A fitted model's guesses (not first-principles results)

compound	symmetry	system	method	remark	result
O6Pb3Pt	P321, #150	neutral V_O, O-rich	ML-r²SCAN	-	E_form 1.29 eV
MgHfLa2O7	C2	-	ML-r²SCAN	-	predicted energy gap 3.31 eV
C7Lu5Re2	Cmmm, #65	(1 1 0) face	ML-r²SCAN	-	E_vac − EF 3.12 eV
C14H14CuN2O5S2	C2/c	-	ML-HSE	-	predicted energy gap 3.29 eV
RbHfAg3As2S8	P-43m	-	ML-r²SCAN	-	r2SCAN high-frequency relative permittivity 5.89
AsKO6Te	P312, #149	(0001) face	ML-r²SCAN	-	ionization potential (IP) 5.51 eV
MgNa2Te2	Cmc2_1, #36	-	ML-r²SCAN	-	incompressibility 21.7 GPa
MgBe8P6	C2/m	interstitial H, in the growth that favours it most	ML-r²SCAN with HSE06 band edges	further charges may be stable	defect formation energy with EF halfway between the VBM and CBM 1.79 eV